# Neural-network predictions for real and hypothetical materials

With ML-r2SCAN with HSE06 band edges, we obtain for interstitial Ta in AlTaO4 in P2/c (in the growth that favours it most) (remark: further charges may be stable) a formation energy with Fermi level in mid gap of -0.6 eV.

Calculations on Au at infinite dilution in Bi in R-3m with ML-r2SCAN+rVV10 yield a heat of solution from its element of 0.8 eV.

Calculations on LiMnVF7 in Cc with ML-r2SCAN+U yield a hole mass of 18 m_e.

Calculations on the β-AlxIn1−xGaO3 (x = 0.75)/β-Al0.75In0.5Ga0.75O3 heterojunction, pseudomorphic on β-Ga2O3(010) with an ML model of a dielectric-dependent hybrid + spin-orbit coupling (remark: this method failed a lab check) yield a hole barrier from the first layer into the second of 0.0 eV.

With ML-HSE, we obtain for Cl_O in Sr(NO3)2 in Pa-3 (remark: further charges may be stable) a transition level above valence band (+1/0) of 2.3 eV.

Calculations on the CsIr(SO4)2(001) surface in C2/m (from the bulk band edges) with ML-r²SCAN yield an ionization energy of 3.6 eV.

Calculations on the Si1−xGex (x = 0.28125)/Si0.65625Ge0.25Sn0.09375 heterojunction, pseudomorphic on Ge0.875Sn0.125(001) with ML-HSE06 + spin-orbit coupling (remark: this method failed a lab check) yield a hole barrier from the first layer into the second of 0.0 eV.

Calculations on lead chlorofluoride (001)/rhombohedral gallium oxide (10-11), coincidence cell 2 with ML-r2SCAN+rVV10 with HSE06 band edges yield a valence offset (film less substrate) of 0.9 eV.

With ML-r²SCAN, we obtain for amorphous Si55Al34Co11 oxide (remark: a learned potential made the glass) a static dielectric constant of 5.5.

Calculations on the β-Al0.25In0.5Ga1.25O3/β-(AlxGa1−x)2O3 (x = 0.75) heterojunction, pseudomorphic on β-In0.25Ga1.75O3(010) with an ML model of a dielectric-dependent hybrid + spin-orbit coupling (remark: this method failed a lab check) yield an electron barrier from the first layer into the second of 1.6 eV.

Calculations on hafnium oxide covered by crystalline Ca3ScN4 with ML-r²SCAN (remark: a learned potential made the glass) yield a unrelaxed work of separation of 3.1 J/m².

Calculations on ZrIr8B3 in P3m1 with ML-r²SCAN yield a bulk modulus of 314 GPa.